Formula; Symmetry; Functional; Remark; Lower limit of lattice thermal conductivity [W m-1 K-1]
V3Fe2CoNi6Pt3; Cmcm; ML-r2SCAN; probably metallic, and in good metals electrons carry most of the heat; 1.18